Values estimated by a neural network for materials that may not exist

Calculations on interstitial Ir in LiSnCuSiTe4 in I-4 with an ML model of the study of a defect (r2SCAN, against HSE06's band edges) (remark: further charges may be stable) yield an E_form (mid-gap Fermi level, growth conditions favoring the defect) of 2.78 eV.
With ML-r²SCAN, we obtain for PtTe on O-terminated diamond(111) an interfacial energy σ of -1.78 J/m^2.
Calculations on LiGe2N3 in Cc with ML-HSE06 yield a predicted band gap of 3.93 eV.
Calculations on a Se vacancy defect in Sr2Zn2O2SeS in P3m1 with ML-HSE06 (remark: further charges may be stable) yield a (0/-) thermodynamic transition level above the valence band edge of 3.03 eV.
Calculations on a neutral N vacancy defect in CuHf6N4 in Cmcm (N-rich) with ML-r²SCAN yield an E_form of 3.64 eV.
With ML-r2SCAN with HSE06 band edges, we obtain for Pr at the Ca position in CaCdZn2S4 in I-42m (remark: further charges may be stable; 4f levels left out) a (+/0) thermodynamic transition level above the valence band edge of 3.01 eV.
Calculations on Li2Tl(O2)2 in C2/m with ML-HSE06 yield a predicted band gap of 1.80 eV.
Calculations on BaMnV3Fe3O16 in Immm (at 300 K) with ML-r2SCAN+U yield a lattice thermal conductivity κ_pure of isotopically pure material of 3.10 W/mK.
Calculations on the InxGa1−xSb (x = 0.5)/AlxGa1−xSb (x = 0.1875) heterojunction on a (001) Al0.5625Ga0.4375Sb substrate with ML-HSE06 + SOC (remark: this method failed a lab check) yield a valence-band edge of In0.5Ga0.5Sb above that of Al0.1875Ga0.8125Sb of 0.22 eV.
Calculations on LiCaLaH6 in Ima2 with ML-r²SCAN yield an electron band mass of 0.87 m₀.
Calculations on a neutral Ni vacancy defect in Ni2Al3 in P-3m1 (Ni-rich) with ML-r²SCAN yield an E_form of 2.12 eV.
With ML-r2SCAN+rVV10, we obtain for bilayer Cl2TeSe2 (remark: this method failed a lab check) an interlayer separation energy of 0.256 J/m^2.